Estimates, from a fitted model

Columns: ML-estimated static permittivity; ML-estimated forbidden gap [eV]; ML-estimated Young's modulus [GPa]; ML-estimated average atomic volume [Å³]
orthorhombic Ti0.25Zr0.25Hf0.25Sn0.2375Co0.0125O2 (Pbcn) is 26.6 3.31 208 11.5
Cd3Y4Ge4O17 is 11.0 4.30 147 13.0
Ba1.92Nd0.04Pr0.012Ce0.028MgGe2O7 is 8.8 5.20 96 16.2
V1.84P0.16O3 is 18.8 0.50 207 10.1
Ga3CsP4N10 is 9.6 4.29 203 12.7
LiScGe2O6 is 9.6 5.49 136 11.8
Mo3InRbK2O12 is 7.3 3.83 41.4 17.8
Mg2Ge0.97Si0.03O4 is 7.5 6.23 200 10.5
NbRbB2S6 is 11.4 2.14 32.4 22
Lu2MnFeO6 is 18.9 1.25 196 11.5
Fe1.91P0.0512V0.0027O3 is 21.5 2.23 201 10.2
V6Nd4Ca3O24 is 12.4 3.17 106 14.0
Sb2S2.3Te0.7 is 113 1.17 37.9 26
La1.84Bi0.16O3 is 27.0 4.31 124 17.1
AgKTeH6O6 is 9.0 3.73 30.2 11.5
monoclinic Nb2YNa3O8 (P21) is 12.3 4.56 96 13.9